Within ML-DFT (r2SCAN), Sc₃NiCu₂In₃ (space group P6̄2m) is found to have a reflectance at 650 nm of 56.3 %.

Pt₂SbAs₃ (space group P2₁) was studied in ML-r²SCAN+rVV10, where its C13 equals 82 GPa.

Ba3TlNb2O9 (space group P-3m1) was studied in ML-DFT (r2SCAN), where its product of bulk resistivity and mean free path (ρ0λ) along the optimal axis equals 50.7 ×10⁻¹⁶ Ω m².

Within ML-DFT (r2SCAN), BiSb₂Te₃ (space group P3̄m1) is found to have an rms electron group velocity at EF of 3.66 ×10⁵ m/s.

Ba₃Sr₆Mg₁₀Pt₂Rh₂ (space group C2) was studied in ML-DFT (r2SCAN), where its ρλ product along the least favorable axis equals 38.9 ×10⁻¹⁶ Ω m².

Within ML-r²SCAN+U, Cu5AuTi5BO18 (space group P1) is found to have a spontaneous magnetization of 0.007 T.

Within ML-DFT (r2SCAN), Rb₄SrCaZn₄O₈ (space group I4̄2m) is found to have a r2SCAN band gap before spin-orbit correction of 2.28 eV.

Ca₁₁Re₄O₂₄ (space group I4₁) was studied in ML-DFT (r2SCAN), where its volume per atom equals 12.8 Å³ per atom.

Within ML-r²SCAN+rVV10 with HSE06 band edges, orthorhombic CsCuO (100) on top of tetragonal SrO₂ (001) is found to have a CBM of CsCuO relative to SrO₂ of -0.67 eV.

Within ML-DD-r²SCANH with spin-orbit coupling, strontium dioxide (SrO₂) (space group I4/mmm) is found to have a lowest direct band-to-band transition energy minus band gap in DD-r2SCANH of 0.034 eV.

Within ML-r²SCAN+rVV10 with HSE06 band edges, Pbcn W2C(101) on I-42d AgGaS2(101) (remark: this method failed a lab check) is found to have a Schottky barrier Φp of 1.42 eV.

Within ML-DFT (r2SCAN), V₃TaS₈ (space group R3̄m) is found to have an energy change from FM to the most stable non-FM ordering of 3 meV per magnetic atom.

Within ML-r²SCAN+SOC, ZnBi₂S₄ (space group R3̄m) is found to have a linear spin-splitting coefficient of the conduction band of 0.0000 eV Å.

Within ML-DFT (r2SCAN), Rb4CaW3O12 (space group I41/amd) is found to have a crystal binding energy relative to isolated atoms of 5.66 eV/atom.

K14Ce7AgI28Cl15 (space group P-1) was studied in ML-r²SCAN+rVV10, where its crystal binding energy relative to isolated atoms equals 3.41 eV/atom.

V₃Ni₈Zn₅ (space group Pm3̄m) was studied in ML-DFT-PBEsol, where its magnetic moment per atom equals 0.001 Bohr magnetons per atom.